Estimated by a model fitted to DFT

ML-predicted r2SCAN+rVV10 gives Pm-3m ZrRh3(111) on Fd-3m ZrMo2(111) a work of separation W_sep of 5.35 J/m2.
ML-predicted r2SCAN+rVV10 predicts that Cmcm TiSi2 (010)/Im-3m Ta (100) has a work of separation W_sep of 4.61 J/m2.